We used a machine-learned model to estimate what the named method would give for every value below; these are not calculations or measurements. Some random noise has been added.

In surrogate HSE06, the binding energy (positive if they attract) (between neutral defects) associated with the complex formed by an arsenic atom occupying an oxygen lattice site and an aluminum monovacancy in alpha-Al2O3 is 6.60 eV.
Surrogate HSE06 | the F_O-V_O associate in A-lanthanum(III) oxide | Eb (neutral defects, > 0 is attractive) | 0.2 eV
Entry for the Y_Al–Si_Al pair in alpha-Al2O3: surrogate HSE06 binding energy (positive if they attract) (between neutral defects) = about 1.1 eV.
We consider a nearest-neighbor O<sub>i</sub>–Cr<sub>W</sub> pair in 2H-tungsten(IV) selenide, for which the surrogate HSE06 binding energy (neutral defects, positive = bound) is about 0.2 eV.
Surrogate HSE06 predicts the pairing energy (isolated neutral defects minus neutral pair, positive if bound) for the F adatom as a nearest neighbour of N at a site normally held by S in 1L WS2 to be 1.7 eV.
Method: surrogate HSE06; property: Eb (neutral pair from neutral constituents, isolated defects minus complex); structure: the O_i–B_i complex in ferroelectric orthorhombic hafnia; value: 5.30 eV.
Evaluating the pairing energy (neutral defects, positive = bound) for interstitial B next to interstitial Na in cubic BAs (F-43m) with surrogate HSE06 gives 1.61 eV.
In the case of a Cl–Na defect pair (Cl_S–Na_i) in 2H-WS2 (P63/mmc, no. 194), the binding energy (positive if they attract) (between neutral defects) from surrogate HSE06 is 0.2 eV.
We consider a Sn–Nb defect pair (Sn(Ga)–Nb(i)) in CuAu-I ordered In0.5Ga0.5As (P-4m2, chemically ordered alloy), for which the surrogate HSE06 binding energy (neutral pair from neutral constituents, energy cost of separating the pair) is 0.09 eV.
Modelling F on N's site next to interstitial C in BN (F-43m) with surrogate HSE06, one finds that the pair binding energy (neutral defects, energy cost of separating the pair) is 2.2 eV.
